Approximate values from a learned model for real and hypothetical materials (not simulated directly)

crystal & symmetry & case & functional & upper cut-off frequency enclosing 50% of the integrated spectral thermal conductivity κ(ω) [1/cm] \\
\hline
ThAgKS3 & Pc & at a temperature of 300 K & ML-r2SCAN+rVV10 & 29.5 \\
ZrPdSr2O6 & P-1 & at a temperature of 300 K & ML-r2SCAN+U & 86.7 \\
SiNbO4 & Pc & at a temperature of 300 K & ML-r²SCAN & 76.3 \\
Sc2SiO5 & P21/c & at 300 K & ML-r²SCAN & 79.2 \\
SnIn26MoP26 & F-43m & at a temperature of 300 K & ML-r2SCAN+rVV10 & 40.3 \\
WCaZn2O6 & P21/c & at a temperature of 300 K & ML-r²SCAN & 51.0 \\
AuCa8P5 & I-4 & at a temperature of 300 K & ML-r²SCAN & 46.3 \\
In2Se5 & Cc & at a temperature of 300 K & ML-r2SCAN+rVV10 & 26.2 \\
MgSb2Se4 & C2/m & at a temperature of 300 K & ML-r2SCAN+rVV10 & 33.8 \\
ZnCd2Se2S & Cmc21 & at 300 K & ML-r2SCAN+rVV10 & 26.5 \\
IrSm2K2O7 & P1 & at a temperature of 300 K & ML-r²SCAN & 42.3 \\
AlMnSbO6 & P312 & at 300 K & ML-r2SCAN+U & 101 \\
CaBa2F6 & Immm & at a temperature of 300 K & ML-r²SCAN & 46.5 \\
ScCuTeS & I212121 & at a temperature of 300 K & ML-r2SCAN+rVV10 & 31.4 \\
Cu2Sr4O7 & P21/c & at a temperature of 300 K & ML-r²SCAN & 57.4 \\
TaCu3S4 & P-43m & at a temperature of 300 K & ML-r²SCAN & 38.0 \\